Learned estimates of DFT results for possibly hypothetical materials

compound, space group, system, theory, remark, result
GeLaPtSi3, Fmmm, -, ML-DFT-r2SCAN, "probably metallic, and in good metals electrons carry most of the heat", minimum lattice thermal conductivity κ_min 0.8 W/mK
Ba2EuBiI3, Pm-3m, H interstitial (H_{i}), ML-r²SCAN+rVV10 with HSE06 band edges, further charges may be stable, E_c − ε(-1/0) 0.6 eV
amorphous ZrO2-doped TiO2 (23 mol% ZrO2), -, -, ML-r²SCAN with HSE06's shift, a learned potential made the glass; this method failed a lab check, n(633 nm) 2.38
CsMnO2, Cmcm, neutral O vacancy, ML-DFT-r2SCAN, -, total magnetic moment change ΔM upon vacancy formation 0.00 μB
BiP7S12, C2/m, -, ML-r²SCAN+rVV10, -, largest phonon band gap 38 1/cm
Na2KPCl6, Fm-3m, -, ML-r²SCAN with spin–orbit coupling, -, k-linear conduction-band spin-splitting coefficient 0.000 eV Å
(010) CuNiCl4 surface, P2_1/c, -, ML-r²SCAN+U, -, estimated surface gap 0.8 eV
MgBeSe2, I-42d, -, ML-DFT-r2SCAN, -, ΣI_IR 1678 km/mol
La2RuAg2, C2/m, -, ML-DFT-r2SCAN, -, ε_2 at 5 eV excluding the intraband (Drude) term 5.7
Sr2GeAsP, P2_1/m, -, ML-r²SCAN+rVV10, -, smallest eigenvalue of the unscreened plasma frequency tensor 0.8 eV
InSn4(PO4)6, P-1, T/K = 300, ML-DFT-r2SCAN, -, lattice thermal conductivity 1.8 W/mK
Ba4TeS3, R-3m, -, ML-r²SCAN+rVV10 and r²SCAN, -, polaronic electron mass 0.7 m_0